Surrogate-model predictions

surrogate DFT-HSE06 gives P on Ga's site next to S on O's site in β-Ga2O3 (space group C2/m) an E_bind for neutral defects (energy cost of separating the pair) of 0.33 eV.
ML-DFT-HSE06 gives S on C's site next to S on Si's site in 4H-SiC (space group P63mc) (remark: shallow levels aren't counted) a charge-state transition level (+2/+1) referenced to the VBM of 2.31 eV.